{"compound": "orthorhombic holmium orthocobaltite", "method": "ML-r2SCAN+U and HSE06", "electronic contribution to the dielectric constant": 5.6}
{"compound": "PrLiO2", "space_group": "P21/c", "method": "ML-r²SCAN", "electronic contribution to the dielectric constant": 4.1}
{"compound": "Sr4N2O", "space_group": "Cmcm", "method": "ML-r²SCAN", "electronic contribution to the dielectric constant": 5.9}
{"compound": "ordered Hg0.25Cd0.75Se", "space_group": "Pmn21", "method": "ML-HSE", "electronic contribution to the dielectric constant": 6.7}
{"compound": "SnBa2Te2Se2", "space_group": "P21/m", "method": "ML-r2SCAN and r2SCAN+rVV10", "electronic contribution to the dielectric constant": 6.5}
{"compound": "ScAgMgF6", "space_group": "P42nm", "method": "ML-r²SCAN", "electronic contribution to the dielectric constant": 2.3}
{"compound": "HfMgRb2S4", "space_group": "P2/c", "method": "ML-r²SCAN", "clamped-ion permittivity ε_∞ computed with the r2SCAN functional": 4.8}
{"compound": "CaFe2Si5Ni2O15", "space_group": "P-1", "method": "ML-HSE", "electronic contribution to the dielectric constant": 3.0}